Machine-learning estimates, not calculations

## Ta$_2$B (001) on a Te (10-10) substrate
ML-estimated r2SCAN+rVV10 results
remark: this method failed a lab check: work of separation
separation work: 3.3 J m⁻²

## Fm-3m Al(100) on Fm-3m Rb2Se(111)
ML-estimated r2SCAN+rVV10 results
remark: this method failed a lab check: work of separation
separation work: 0.3 J m⁻²